Neural-network predictions (not first-principles results).

| compound | space group | case | functional | remark | result |
|---|---|---|---|---|---|
| AgCd2AlTe4 | I-42m, tetragonal | H_i defect, in the growth that favours it most | ML-r2SCAN+rVV10 with HSE06 band edges | further charges may be stable | ΔEf(q = +1) with the Fermi energy at the VBM 0.99 eV |
| Ba3Al2Zn2Pd2 | P-3m1 | - | ML-r2SCAN | - | reflectivity at 633 nm 59.0 % |
| Mo3Ni6Si2 | Im-3m, cubic | - | ML-r2SCAN | - | spin polarization P at the Fermi energy 13 % |
| Sr3RuC4 | C2/m, monoclinic | - | ML-r2SCAN | - | imaginary part of the interband dielectric function at 3 eV 7.44 |